Rough figures, taken from calculations and perturbed at random

Q: What does approximate HSE06 give for Ti on Zr's site in monoclinic ZrO2 (remark: the host may rearrange around Ti_Zr(+2))?
A: The transition level above valence band (+2/+1) is -0.05 eV.

Task: estimate the approximate HSE06 result for a nearest-neighbor pair of a Ga atom at an interstitial site and Ca substituting for Ga in β-Ga2O3 [C2/m].
Answer: neutral binding energy 4.26 eV

Q: What does approximate HSE06 give for La on Hf's site next to Y on Hf's site in monoclinic HfO2 [P21/c] (remark: the host may rearrange around La_Hf–Y_Hf(0))?
A: The binding energy (positive if they attract) (between neutral defects) is 0.61 eV.

Task: estimate the approximate HSE06 result for Si on Al's site next to Y on Al's site in α-Al2O3.
Answer: association energy for Si_Al(-1) + Y_Al(0) → Si_Al–Y_Al(-1) 1.25 eV